Learned estimates of DFT results for possibly hypothetical materials (not simulated directly).

Y3Pt2Au (space group Cmcm, orthorhombic) was studied in ML-r2SCAN meta-GGA, where its ΔH_f equals -1.17 eV per atom. Within ML-r2SCAN meta-GGA, YMg3Ti5Al7N (space group R3, rhombohedral) is found to have a B_0 of 99 GPa. Within an ML model of the study of adsorption in HSE06 (starting from r²SCAN's structures), the CrNiZn4(0001) surface (space group P3m1, trigonal) is found to have an E_ad of H using HSE06 of -0.14 eV. K7NaMn4Si4O16 (space group Pnma, orthorhombic) was studied in ML-HSE06 hybrid DFT, where its high-frequency dielectric constant equals 2.62.